C30H37NO6 (No. 1) was studied in ML-r²SCAN+rVV10, where its cell volume per atom equals 8.51 A^3/atom.
Within ML-DFT (r2SCAN), CaRhAl (Pnma) is found to have a magnetization M of 0.000 μB/atom.
C6H12F6O8S4Yb (No. 15) was studied in ML-r²SCAN+rVV10, where its estimated derivative of the band gap with respect to ln V equals -0.35 eV.
CsSbF6 (No. 148) was studied in ML-DFT (r2SCAN), where its electron eff. mass (ab plane) equals 0.93 m0.